Estimates, from a fitted model

In NbAg₃Se₄ the ML-estimated direct band gap is 2.43 eV at room temperature.